- Ba-Ga-Co compound BaGa2Co2 (No. 139), (101) facet: ML-DFT-r2SCAN γ_surf 1.00 J m⁻²
- Al4SeS3 (P63/mmc): ML-r2SCAN+rVV10 formation energy from the elements -0.95 eV/atom
- Cd3Te2S (No. 36): ML-DFT-r2SCAN high-frequency dielectric constant ε∞ (r2SCAN) 6.81
- Ge4Sb9As3 (No. 146): ML-r2SCAN+rVV10, without spin-orbit coupling, over all directions electron effective mass 0.273 m0
- amorphous Si77Y23 oxynitride with 9% N: ML-DFT-r2SCAN (remark: a learned potential made the glass) E_form -2.91 eV/atom
- crystalline HfW–a-Al2O3 interface: ML-DFT-r2SCAN (remark: a learned potential made the glass; this method failed a lab check) effective work function (EWF) 3.83 eV
- interface of Ga0.5625In0.4375As with Ge0.75Si0.25, (110) orientation, at the in-plane lattice constant of Si: ML-HSE06 with spin–orbit coupling (remark: this method failed a lab check) VBO (In0.4375Ga0.5625As − Si0.25Ge0.75) -0.09 eV
- Ni-Zn compound NiZn3 (No. 221), (111) facet: ML-DFT-r2SCAN adsorption energy E_ads of Cl at the r2SCAN level -1.07 eV